Properties predicted by machine learning for real and hypothetical materials (not simulated directly)

compound & space group & system & theory & remark & formation energy with Fermi level at valence band top (charge 0) [eV] \\
\hline
InSb & F-43m & interstitial Nb, in the growth that favours it most & ML-r²SCAN+rVV10 with HSE06 band edges & further charges may be stable & 2.93 \\
ScAl$_3$C$_3$ & P6$_3$/mmc & Nd on the Sc site, at the allowed chemical potentials that minimize its formation energy & ML-r²SCAN with HSE06 band edges & further charges may be stable & 0.29 \\
Zr$_3$GeO$_8$ & I$\bar{4}$2m & Sb on the Ge site, at the allowed chemical potentials that minimize its formation energy & ML-r²SCAN with HSE06 band edges & further charges may be stable & 1.99 \\
CaO & Fm-3m & interstitial H, in the growth that favours it most & ML-r²SCAN with HSE06 band edges & further charges may be stable & 3.22 \\
In$_3$AsSe$_3$ & Cm & F on the Se site, at the allowed chemical potentials that minimize its formation energy & ML-r²SCAN+rVV10 with HSE06 band edges & further charges may be stable & 0.88 \\
In$_2$MoO$_6$ & P4$_2$/mnm & Pd on the Mo site, at the allowed chemical potentials that minimize its formation energy & ML-r²SCAN with HSE06 band edges & further charges may be stable & 3.70 \\
CdIn$_4$Sb$_4$Se & R3m & Cd vacancy defect, at the allowed chemical potentials that minimize its formation energy & ML-r²SCAN+rVV10 with HSE06 band edges & further charges may be stable & 1.52 \\
BaAgScSe$_3$ & P2$_1$/m & K on the Ba site, at the allowed chemical potentials that minimize its formation energy & ML-r²SCAN+rVV10 with HSE06 band edges & further charges may be stable & 0.42 \\
ZnSe & F$\bar{4}$3m & Se antisite on the Zn site, at the allowed chemical potentials that minimize its formation energy & ML-r²SCAN+rVV10 with HSE06 band edges & further charges may be stable & 1.82 \\
Mg$_3$ZnSe$_4$ & P$\bar{4}$3m & Al on the Zn site, at the allowed chemical potentials that minimize its formation energy & ML-r²SCAN+rVV10 with HSE06 band edges & further charges may be stable & 1.09 \\
SiAsCl & Pnna & Se on the Cl site, at the allowed chemical potentials that minimize its formation energy & ML-r²SCAN+rVV10 with HSE06 band edges & further charges may be stable & 1.12 \\
BaLa2ZnO5 & I4/mcm & N on O's site, in the growth that favours it most & ML-r²SCAN with HSE06 band edges & further charges may be stable & 2.54 \\
La$_2$(SeO$_3$)$_3$ & Pnma & Cl on the O site, at the allowed chemical potentials that minimize its formation energy & ML-r²SCAN with HSE06 band edges & further charges may be stable & 1.29 \\
GaS & R$\bar{3}$m & H on the S site, at the allowed chemical potentials that minimize its formation energy & ML-r²SCAN+rVV10 with HSE06 band edges & further charges may be stable & 2.03 \\
CdZnGe2P4 & I-4 & Mo on Zn's site, in the growth that favours it most & ML-r²SCAN with HSE06 band edges & further charges may be stable & 2.16 \\
PdSiS$_3$ & Pbam & H interstitial, at the allowed chemical potentials that minimize its formation energy & ML-r²SCAN+rVV10 with HSE06 band edges & further charges may be stable & 1.92 \\
Cd2ZnSe2S & Cmc21 & Al on Zn's site, in the growth that favours it most & ML-r²SCAN+rVV10 with HSE06 band edges & further charges may be stable & 0.47 \\
Al3O3(PO4) & R3m & interstitial O, in the growth that favours it most & ML-r²SCAN with HSE06 band edges & further charges may be stable & 4.36 \\
Mn$_4$Zn$_4$Se$_7$O & Cmcm & O antisite on the Se site, at the allowed chemical potentials that minimize its formation energy & ML-r²SCAN with HSE06 band edges & further charges may be stable & 0.81 \\
CrSi$_2$ & P6$_2$22 & P on the Si site, at the allowed chemical potentials that minimize its formation energy & ML-r²SCAN with HSE06 band edges & further charges may be stable & 1.73 \\
Li4TaNb3O12 & R3 & N on O's site, in the growth that favours it most & ML-r²SCAN with HSE06 band edges & further charges may be stable & 2.85 \\
Zn$_2$Ti$_3$O$_8$ & C2/m & Al on the Zn site, at the allowed chemical potentials that minimize its formation energy & ML-r²SCAN with HSE06 band edges & further charges may be stable & 0.79 \\
GaAlAs$_2$ & I$\bar{4}$2d & N on the As site, at the allowed chemical potentials that minimize its formation energy & ML-r²SCAN with HSE06 band edges & further charges may be stable & 2.02 \\
Ag$_2$CdSiTe$_4$ & I$\bar{4}$2m & Al on the Si site, at the allowed chemical potentials that minimize its formation energy & ML-r²SCAN+rVV10 with HSE06 band edges & further charges may be stable & 0.59 \\
La$_2$O$_2$Se & P$\bar{3}$m1 & vanadium on the La site, at the allowed chemical potentials that minimize its formation energy & ML-r²SCAN with HSE06 band edges & further charges may be stable & 1.75 \\
trirutile ZnTa$_2$O$_6$ & - & Zn vacancy defect, at the allowed chemical potentials that minimize its formation energy & ML-r²SCAN with HSE06 band edges & further charges may be stable & 4.01 \\
SrClF & P4/nmm & H interstitial, at the allowed chemical potentials that minimize its formation energy & ML-r²SCAN with HSE06 band edges & further charges may be stable & 3.57 \\
BaHgZn$_2$Se$_4$ & I$\bar{4}$2m & Ba antisite on the Zn site, at the allowed chemical potentials that minimize its formation energy & ML-r²SCAN+rVV10 with HSE06 band edges & further charges may be stable & 1.75 \\
BiRuSe & P2$_1$/c & As on the Se site, at the allowed chemical potentials that minimize its formation energy & ML-r²SCAN with HSE06 band edges & further charges may be stable & 0.82 \\
CaCdSeS & P$\bar{1}$ & Cd vacancy defect, at the allowed chemical potentials that minimize its formation energy & ML-r²SCAN+rVV10 with HSE06 band edges & further charges may be stable & 1.94 \\
MgMoO$_4$ & C2/m & O vacancy defect, at the allowed chemical potentials that minimize its formation energy & ML-r²SCAN with HSE06 band edges & further charges may be stable & 2.34 \\
ScBi$_3$Te$_6$ & R$\bar{3}$m & Mg on the Sc site, at the allowed chemical potentials that minimize its formation energy & ML-r²SCAN+rVV10 with HSE06 band edges & further charges may be stable & 0.56 \\